Estimates from a network trained on simulations for materials that may not exist (not calculations).

When a-Mg33.1Y13.5O53.4 is calculated with ML-r2SCAN+rVV10 (remark: a learned potential made the glass), the Young's modulus is 118 GPa.

When a-SiB:H (36 at.% Si, 43 at.% B and 21 at.% H, 1.820 g/cc) is calculated with ML-r2SCAN+rVV10 (remark: a learned potential made the glass), the Young's modulus is 81 GPa.

We ran ML-r2SCAN+rVV10 on a-Ti25.3Ge4.9Ta2.6O67.1 (remark: a learned potential made the glass) and found that its Young's modulus is 108 GPa.

We ran ML-r²SCAN on zirconium-cobalt-boron metallic glass (84 at.% Zr, 11 at.% Co and 5 at.% B) (remark: a learned potential made the glass; the modulus is about 15% above a fully relaxed glass's) and found that its Young's modulus is 69 GPa.

When amorphous zinc-silicon-selenium-sulfur (22 at.% Zn, 26 at.% Si, 20 at.% Se and 32 at.% S) is calculated with ML-r2SCAN+rVV10 (remark: a learned potential made the glass), the Young's modulus is 33.8 GPa.

When a-In23.3Ga9.3Sn6.2O61.2 is calculated with ML-r2SCAN+rVV10 (remark: a learned potential made the glass), the Young's modulus is 114 GPa.

We ran ML-r2SCAN+rVV10 on amorphous Hf65Ni21Si14 oxide (remark: a learned potential made the glass) and found that its Young's modulus is 131 GPa.

We ran ML-r2SCAN+rVV10 on a-Hf16.2Al11.6Si7.4O64.7 (remark: a learned potential made the glass) and found that its Young's modulus is 129 GPa.

We ran ML-r2SCAN+rVV10 on a-Sc15.9Hf10Ta8.6O65.5 (remark: a learned potential made the glass) and found that its Young's modulus is 130 GPa.

We ran ML-r2SCAN+rVV10 on amorphous germanium-arsenic-sulfur (51 at.% Ge, 10 at.% As and 39 at.% S) (remark: a learned potential made the glass) and found that its Young's modulus is 42.4 GPa.

When amorphous tantalum-arsenic-antimony-selenium (24 at.% Ta, 26 at.% As, 8 at.% Sb and 42 at.% Se) is calculated with ML-r2SCAN+rVV10 (remark: a learned potential made the glass), the Young's modulus is 38.5 GPa.

We ran ML-r2SCAN+rVV10 on amorphous Se24Ni12S64 (remark: a learned potential made the glass) and found that its Young's modulus is 14.4 GPa.

When amorphous Ti53Ga47 oxide is calculated with ML-r2SCAN+rVV10 (remark: a learned potential made the glass), the Young's modulus is 115 GPa.

We ran ML-r2SCAN+rVV10 on amorphous Al54Nb46 oxide (remark: a learned potential made the glass) and found that its Young's modulus is 107 GPa.

When amorphous H40N30B20Si10 at 2.581 g/cm³ is calculated with ML-r2SCAN+rVV10 (remark: a learned potential made the glass), the Young's modulus is 241 GPa.

When a-La25.3Y14.2Si3.4O38.8N18.3 is calculated with ML-r2SCAN+rVV10 (remark: a learned potential made the glass), the Young's modulus is 81 GPa.

We ran ML-r2SCAN+rVV10 on a-B:H (20 at.% H, 1.469 g/cc) (remark: a learned potential made the glass) and found that its Young's modulus is 97 GPa.

We ran ML-r2SCAN+rVV10 on amorphous Hf49La27Al20Si4 oxide (remark: a learned potential made the glass) and found that its Young's modulus is 117 GPa.

We ran ML-r2SCAN+rVV10 on amorphous Zr38Bi32N30 oxide (remark: a learned potential made the glass) and found that its Young's modulus is 66 GPa.

When amorphous antimony-selenium (34 at.% Sb and 66 at.% Se) is calculated with ML-r2SCAN+rVV10 (remark: a learned potential made the glass), the Young's modulus is 19.6 GPa.

We ran ML-r2SCAN+rVV10 on amorphous Ni72Al28 oxide (remark: a learned potential made the glass) and found that its Young's modulus is 119 GPa.

When amorphous germanium-tellurium-selenium (20 at.% Ge, 27 at.% Te and 53 at.% Se) is calculated with ML-r2SCAN+rVV10 (remark: a learned potential made the glass), the Young's modulus is 15.4 GPa.

When magnesium-copper-silicon metallic glass (33 at.% Mg, 32 at.% Cu and 35 at.% Si) is calculated with ML-r²SCAN (remark: a learned potential made the glass; the modulus is about 15% above a fully relaxed glass's), the Young's modulus is 84 GPa.

We ran ML-r2SCAN+rVV10 on amorphous arsenic-selenium (12 at.% As and 88 at.% Se) (remark: a learned potential made the glass) and found that its Young's modulus is 12.1 GPa.